Estimated by a model fitted to DFT

cubic Al(100)/orthorhombic LaLuO3(100) by estimated r2SCAN+rVV10 (remark: this method failed a lab check: work of separation) → work of separation 1.42 J/m²
orthorhombic Y4C5(110)/cubic BaTe(100) by estimated r2SCAN+rVV10 (remark: this method failed a lab check: work of separation) → work of separation 0.79 J/m²
monoclinic ZrTe3(001)/cubic Na2Se(111) by estimated r2SCAN+rVV10 (remark: this method failed a lab check: work of separation) → work of separation 0.28 J/m²
cubic Pb(110)/cubic InTe(100) by estimated r2SCAN+rVV10 → work of separation 0.68 J/m²
hexagonal AuSn(0001)/hexagonal TiB2(10-11) by estimated r2SCAN+rVV10 → work of separation 2.37 J/m²
cubic Fe3Al(110)/hexagonal Li3P(10-10) by estimated r2SCAN+rVV10 (remark: this method failed a lab check: work of separation) → work of separation 1.18 J/m²
cubic Tl2PtCl6(111)/trigonal La2O2S(0001) by estimated r2SCAN+rVV10 → work of separation 0.6 J/m²
hexagonal Ru(10-10)/orthorhombic PdP2O6(010) by estimated r2SCAN+rVV10 (remark: this method failed a lab check: work of separation) → work of separation 1.25 J/m²
P63/mmc Cr2AlC(0001) on P-421c Pd4Se(110) by estimated r2SCAN+rVV10 → work of separation 5.37 J/m²
tetragonal InGaSb2(100) [zincblende (110)]/tetragonal OsAl2(001) by estimated r2SCAN+rVV10 → work of separation 1.28 J/m²
cubic RbCl(100)/cubic Li3Sb(100) by estimated r2SCAN+rVV10 → work of separation 0.65 J/m²
Fm-3m Co2FeSi(110) on I41/amd TiO2(112) by estimated r2SCAN+rVV10 (remark: this method failed a lab check: work of separation) → work of separation 1.03 J/m²
tetragonal SrNb4O6(001)/cubic ScPdSb(100) by estimated r2SCAN+rVV10 (remark: this method failed a lab check: work of separation) → work of separation 1.16 J/m²
cubic TbHg(100)/cubic Pd(100) by estimated r2SCAN+rVV10 → work of separation 4.4 J/m²
cubic ZrO2(110)/cubic LiAlSi(110) by estimated r2SCAN+rVV10 → work of separation 1.41 J/m²
cubic HfMo2(110)/trigonal Ta2N(10-10) by estimated r2SCAN+rVV10 → work of separation 4.6 J/m²